Rough figures, taken from calculations and perturbed at random

| Formula | Space group | Case | Functional | Remark | Result |
|---|---|---|---|---|---|
| GaSb | F-43m | Cl migration by the interstitial mechanism, zinc-blende, charge -1 | approximate r²SCAN | - | migration energy (E$_m$) for three-dimensional transport 1.41 eV |
| bixbyite In$_2$O$_3$ | - | complex formed by Al replacing In and Si replacing In | approximate HSE06 | - | charge-state transition level (2+/+) referenced to the VBM 0.74 eV |
| HfO2 | Pca21 | N on O's site next to Ti on Hf's site | approximate HSE06 | some electrons of N_O–Ti_Hf(-6) may be the host's own; N_O–Ti_Hf(-6) may not be converged | charge-state transition level (5-/6-) referenced to the VBM 6.35 eV |
| GaN | - | migration of the Sn$_{\mathrm{Ga}}$–V$_{\mathrm{Ga}}$ pair, charge state -2 | approximate HSE06 | - | (0 0 1) in-plane migration barrier 2.53 eV |
| ordered Hf$_{0.5}$Zr$_{0.5}$O$_2$ | Pc, no. 7 | complex formed by Ga replacing Hf and Y replacing Zr, compositionally ordered alloy | approximate HSE06 | the host may rearrange around Ga_Hf–Y_Zr(+1); the host may rearrange around Ga_Hf(+1) | pairing energy (positive means attraction) for Ga$_{\mathrm{Hf}}^{•}$ + Y$_{\mathrm{Zr}}^{×}$ ⇌ (Ga$_{\mathrm{Hf}}$–Y$_{\mathrm{Zr}}$)$^{•}$ 1.32 eV |
| GeO2 | P3121 | Ti migration by the interstitial mechanism, α-quartz, charge +2 | approximate HSE06 | At the highest saddle the closed shell isn't the lowest electronic state | migration energy (E$_m$) for three-dimensional transport 1.94 eV |
| cubic BN | - | complex formed by O replacing N and S replacing N | approximate HSE06 | - | pairing energy (positive means attraction) for E$_F$ at the CBM 1.18 eV |
| α-Al$_2$O$_3$ | - | complex formed by Ga replacing Al and Si replacing Al | approximate HSE06 | - | pairing energy (positive means attraction) for Ga$_{\mathrm{Al}}^{×}$ + Si$_{\mathrm{Al}}^{•}$ ⇌ (Ga$_{\mathrm{Al}}$–Si$_{\mathrm{Al}}$)$^{•}$ 0.23 eV |
| AlN | - | complex formed by C replacing N and Mg replacing Al | approximate HSE06 | - | charge-state transition level (-/2-) referenced to the VBM 3.4 eV |
| cubic Sc$_2$O$_3$ | - | vacancy on the O sublattice | approximate HSE06 | - | charge-state transition level (0/-) under the CBM 0.35 eV |
| Si | - | migration of the Bi$_{\mathrm{Si}}$–V$_{\mathrm{Si}}$ pair, charge state +1 | approximate r²SCAN | r2SCAN's barrier changed by -0.30 eV from the smaller supercell to the larger, so it may not be converged in the cell's size; In r2SCAN, at the lowest form, the triplet lies only +0.11 eV from the closed shell before it relaxes, and it has a path only in the smaller cell | migration energy (E$_m$) for three-dimensional transport 1.91 eV |
| 4H-SiC | - | complex formed by B replacing Si and the C self-interstitial | approximate HSE06 | - | pairing energy (positive means attraction) for E$_F$ at midgap 3.48 eV |
| SnO2 | P42/mnm | Pd migration by the interstitial mechanism, rutile, charge +2 | approximate r²SCAN | - | E$_{mig}$ along [0 0 1] 0.98 eV |
| quartz (SiO$_2$) | P3$_2$21, no. 154 | complex formed by Mg replacing Si and interstitial Cu | approximate HSE06 | the host may rearrange around Mg_Si–Cu_i(-3); Mg_Si–Cu_i(-3) may not be converged; Mg_Si–Cu_i can rearrange into a lower defect | charge-state transition level (-/3-) referenced to the VBM 7.35 eV |
| MgO | Fm-3m | F migration by the vacancy mechanism, rock-salt, on O's site, paired with a vacancy of O, charge +1 | approximate HSE06 | At the highest saddle the closed shell isn't the lowest electronic state | migration energy (E$_m$) for three-dimensional transport 3.85 eV |
| beta-Ga$_2$O$_3$ | C2/m, no. 12 | complex formed by N replacing O and Zn replacing Ga | approximate HSE06 | N_O–Zn_Ga(+1) is lower with its parts further apart; N_O–Zn_Ga(+1) has rearranged away from the named sites; the host may rearrange around N_O–Zn_Ga(+1) | charge-state transition level (+/0) under the CBM 2.72 eV |
| monoclinic ZrO2 | P21/c | C on O's site next to La on Zr's site | approximate HSE06 | the host may rearrange around C_O–La_Zr(+5); C_O–La_Zr(+5) may not be converged | charge-state transition level (5+/3+) referenced to the VBM 2.59 eV |
| zinc-blende Si$_{0.5}$Ge$_{0.5}$ | - | complex formed by Sb replacing Si and Sn replacing Ge, compositionally ordered alloy | approximate HSE06 | Sn_Ge(0) can rearrange into a lower defect | pairing energy (positive means attraction) for E$_F$ at midgap 0.24 eV |
| GaAs | - | complex formed by Mg replacing Ga and a vacancy on the Ga sublattice | approximate HSE06 | Mg_Ga–v_Ga(0) can rearrange into a lower defect; the host may rearrange around Mg_Ga–v_Ga(0); Mg_Ga–v_Ga can rearrange into a lower defect; v_Ga can rearrange into a lower defect | pairing energy (positive means attraction) for Mg$_{\mathrm{Ga}}$′ + V$_{\mathrm{Ga}}^{×}$ + h⁺ ⇌ (Mg$_{\mathrm{Ga}}$–V$_{\mathrm{Ga}}$)$^{×}$ 0.74 eV |
| zircon-type HfSiO$_4$ | - | complex formed by F replacing O and a vacancy on the O sublattice | approximate HSE06 | - | pairing energy (positive means attraction) for F$_{\mathrm{O}}^{•}$ + V$_{\mathrm{O}}^{••}$ ⇌ (F$_{\mathrm{O}}$–V$_{\mathrm{O}}$)$^{•••}$ 0.61 eV |
| Ge | - | diffusion of interstitial Pt, charge state 0 | approximate r²SCAN | - | migration energy (E$_m$) for three-dimensional transport 0.1 eV |
| BeO | P6$_3$mc, no. 186 | migration of the C$_{\mathrm{O}}$–V$_{\mathrm{O}}$ pair, wurtzite, charge state -2 | approximate r²SCAN | At the highest saddle the closed shell isn't the lowest electronic state | (0 0 1) in-plane migration barrier 5.55 eV |
| TiO$_2$ | I4$_1$/amd, no. 141 | diffusion of interstitial Ar, anatase, charge state 0 | approximate r²SCAN | - | migration energy (E$_m$) for three-dimensional transport 0.55 eV |